Rough figures, taken from calculations and perturbed at random

## monoclinic HfO2 (P21/c), Sc on Hf's site next to Sr on Hf's site
approximate HSE06 hybrid DFT results
remark: the host may rearrange around Sc_Hf–Sr_Hf(-1)
trap level E_t − E_v (1-/3-): 1.55 eV

## 4H-carborundum, P–Sc defect pair (P_{Si}–Sc_{Si})
approximate HSE06 hybrid DFT results
binding energy for neutral defects (positive = bound): 3.35 eV